Machine-learning estimates, not calculations

formula, theory, remark, work of separation [J/m²]
La-terminated La₂SiO₅ (010) (X1 oxyorthosilicate structure)–Sn (100) interface, ML-estimated r2SCAN+rVV10, this method failed a lab check: a work of adhesion's change between two substrates, 0.71